However they are worded, all statements below give machine-learned estimates of the named method's results, not calculations or measurements. Some random noise has been added.

The pair dissociation energy (energy needed to split the neutral pair into isolated neutral defects) that estimated HSE06 assigns to Al occupying one Si site directly beside the Br_Si substitutional defect in Si (Fd-3m) is 2.12 eV.
With estimated HSE06, the pairwise binding energy for an interstitial Mn atom next to an interstitial Cr atom in Ge (Fd-3m) (remark: all defects neutral) is about 2.3 eV.
Applied to one Zr atom in an interstitial position and the Si-on-Ga substitution in adjacent positions in the GaAs (F-43m) lattice, estimated HSE06 gives the neutral-pair binding energy as about -0.08 eV.
The estimated HSE06 prediction for the incremental binding energy (separate cluster and interstitial minus the combined complex, all neutral) of a single Ag interstitial added to a complex of one vacancy and four Se on adjoining lattice sites in Si is 1.6 eV.
What does estimated r2SCAN+rVV10 give for the work of separation of the TiAl(101)/Al-ended 211 MAX-type Ti2AlN(0001) junction incorporating 8.4 atoms of Mn per square nanometre (remark: this method has passed no lab check, and failed one on pairs that react)? 3.6 J/m².
Evaluating the pair dissociation energy (energy needed to split the neutral pair into isolated neutral defects) for the product of an extra Cu atom on the monolayer falling into the V_S defect in monolayer WS2 with estimated HSE06 gives about 2.25 eV.
Next is the B-on-Si substitution at the buried interface of Hf3Si2-covered Si(111) (remark: an idealized interface), where estimated r2SCAN puts the segregation energy (final minus initial energy as the dopant leaves the semiconductor interior for the best interface site) at about -1.0 eV.
Estimated r2SCAN predicts the impurity-modified work of separation for Sn(100) deposited over N at 4.5 atoms per nm² on β-YF3-type YF3(010) (remark: not checked against measurements) to be 0.3 J/m².
According to estimated HSE06, the neutral-state binding energy for the Au adatom and substitutional Zr on the W site side by side in monolayer WS2 equals about 1.2 eV.
For a defect pair in germanium with substitutional Li next to a single Fe interstitial (remark: all defects neutral), the defect-pair binding energy expected from estimated HSE06 is about 2.0 eV.
Entry for the Rh(001)-on-spinel-type ZnAl2O4(001) interface carrying 9.2 atoms of H per square nanometre (remark: not checked against measurements): estimated r2SCAN relaxed separation work = about 0.61 J/m².
In the case of an interface between Pd and Si(111) containing one Ag atom in an interstitial position (remark: an idealized interface), the segregation energy (dopant energy at the best interface site minus that inside the semiconductor) from estimated r2SCAN is -2.18 eV.
